Estimated by a model fitted to DFT

hexagonal La2O3, N at an interstitial site next to the F-on-O substitution | ML-HSE06 (remark: shallow levels aren't counted) | +3/+2 thermodynamic level below the CBM: 3.49 eV
bixbyite In2O3, Be on In's site next to interstitial C | estimated HSE06 (remark: shallow levels aren't counted) | distance of the +3/+1 level below the conduction band: 0.27 eV
tetragonal SrTiO3 [I4/mcm], 1NN complex of an interstitial C atom with Ag occupying one Ti site | ML-estimated HSE06 (remark: shallow levels aren't counted) | +3/+1 level below the conduction band minimum: 2.35 eV
β-Si3N4, Ga at a site normally held by N in the first coordination shell of La on the Si sublattice | ML-HSE06 (remark: shallow levels aren't counted) | energy of the 0/-1 transition below the conduction band bottom: 2.76 eV
HfZrO4 [Pc], B_Hf-V_O complex, an ordered alloy | ML-predicted HSE06 (remark: shallow levels aren't counted) | distance of the +1/-1 level below the conduction band: 1.25 eV
β-Ga2O3, one Ca atom in place of a host Ga atom with Ag on the Ga sublattice as its nearest neighbour | surrogate HSE06 (remark: shallow levels aren't counted) | ε(0/-1) measured down from the conduction band edge: 3.1 eV
α-Al2O3, nearest-neighbour pair of one As atom in place of a host O atom and the Ga-on-Al substitution | ML-predicted HSE06 (remark: shallow levels aren't counted) | CBM-referenced depth of ε(+5/+4): 7.58 eV
polar orthorhombic HfO2, 1NN complex of a vacant Hf site with a single Be atom replacing Hf | ML-predicted HSE06 (remark: shallow levels aren't counted) | depth of the -2/-4 level below the CBM: 3.92 eV